Output of a DFT surrogate for real and hypothetical materials (not first-principles results):

ML-r2SCAN meta-GGA run on tetragonal AgGa2Ti3 in P4/mmm, no. 123 finished: width of hyperbolic range = 0.000 eV
ML-r2SCAN meta-GGA run on tetragonal Pt5Pd8GaAl6La2 in P-4m2, no. 115 finished: width of hyperbolic range = 0.000 eV
ML-r2SCAN meta-GGA run on hexagonal Ru3PuC2 in P6/mmm, no. 191 finished: width of hyperbolic range = 0.000 eV
ML-r2SCAN meta-GGA run on YbNiCo2 in Cmcm finished: width of hyperbolic range = 0.000 eV
ML-r2SCAN meta-GGA run on Ti5Mn3Sb2As2 in I4/mmm finished: width of hyperbolic range = 0.000 eV
ML-r2SCAN meta-GGA run on tetragonal RhFeWTi in P4mm, no. 99 finished: width of hyperbolic range = 0.000 eV
ML-r2SCAN meta-GGA run on monoclinic Mg2RuPa8 in C2/m, no. 12 finished: width of hyperbolic range = 0.000 eV
ML-r2SCAN meta-GGA run on LaNi3Si9 in I4/mmm finished: width of hyperbolic range = 0.000 eV